* Ti [P6₃/mmc], V at infinite dilution: ML-r2SCAN heat of solution from its element 0.5 eV